{"compound": "cubic ZnS(110)/AgInO2(01-12) heterojunction", "method": "ML-r²SCAN+rVV10 with HSE06 band edges", "valence band discontinuity ΔE_v (positive if higher in ZnS) [eV]": 0.14}